A fitted model's guesses for real and hypothetical materials (not calculations)

We ran ML-r²SCAN+rVV10 on the interface between Sb(0001) and Y2SiO5(001) (remark: this method failed a lab check) and found that its W_sep is 0.41 J/m².
We ran ML-r²SCAN+rVV10 on C2/c Nb2O5(100) on Fddd TiSi2(111) (remark: this method failed a lab check) and found that its W_sep is 1.14 J/m².
When monolayer MoTe2 on NbSe2 is calculated with ML-r²SCAN+rVV10 with HSE06 band edges (remark: this method failed a lab check), the Schottky barrier to the conduction band is 1.37 eV.
We ran ML-r²SCAN with HSE06 band edges on InGaP2(001) covered by ZrGa2 (remark: this method failed a lab check) and found that its Schottky barrier to the conduction band is 0.73 eV.